tetragonal GdLu2H3O3 (I-4m2) by ML-DFT (r2SCAN) -> Young's modulus 195 GPa
monoclinic MgRu2Si (P2_1/m) by ML-DFT (r2SCAN) -> Young's modulus 210 GPa